# ML estimates (not first-principles results)

Ge(110) contacted by Ta2Ni | ML-r2SCAN | interface energy 0.73 J/m²
Si(111) contacted by NbC | ML-r2SCAN | interface energy 0.80 J/m²
PtPb4 on ZnO(0001) | ML-r2SCAN | interface energy 0.98 J/m²
AlN(10-10) contacted by Pd3B | ML-r2SCAN | interface energy 1.98 J/m²